Estimates, from a fitted model

Quick answer: Ca$_{0.91}$Sr$_{0.09}$Pd$_{3}$P has a room-temperature ML-estimated Debye temperature of 230 kelvin.